| Formula | Space group | Method | Result |
|---|---|---|---|
| K2PtS2 | Immm | ML-DFT (r2SCAN) | r2SCAN electronic dielectric constant 5.02 |
| BaGa<sub>2</sub>O<sub>3</sub>S | #44 | ML-r²SCANh | ε<sub>∞</sub> 3.55 |
| Ba<sub>4</sub>P<sub>6</sub>ON<sub>12</sub> | #217 | ML-DFT (r2SCAN) | ε<sub>∞</sub> 4.10 |
| InBi2O4Cl | P4/mmm | ML-DFT (r2SCAN) | ε<sub>∞</sub> 5.17 |
| Cu<sub>2</sub>HgTiS<sub>4</sub> | #111 | ML-DFT (r2SCAN) | r2SCAN electronic dielectric constant 8.0 |
| In(VO)<sub>2</sub>(PO<sub>4</sub>)<sub>2</sub>·4H<sub>2</sub>O | #87 | ML-r²SCAN+U and HSE06 | ε<sub>∞</sub> 2.84 |
| ordered LiSn<sub>0.5</sub>Si<sub>0.5</sub>S<sub>2</sub> | #121 | ML-hybrid DFT (HSE06) | ε<sub>∞</sub> 6.48 |
| MnPt3O6 | Cmmm | ML-r²SCAN+U and PBEsol+U | ε<sub>∞</sub> 13.3 |
| La3Ga5O12 | Ia-3d | ML-DFT (r2SCAN) | ε<sub>∞</sub> 3.99 |
| SnTi<sub>3</sub>O<sub>8</sub> | #13 | ML-hybrid DFT (HSE06) | ε<sub>∞</sub> 5.26 |
| MnVO(PO<sub>4</sub>) | #2 | ML-r²SCAN and r²SCAN+rVV10 | ε<sub>∞</sub> 4.06 |
| KAuSe5 | Ibam | ML-DFT (r2SCAN) | ε<sub>∞</sub> 6.78 |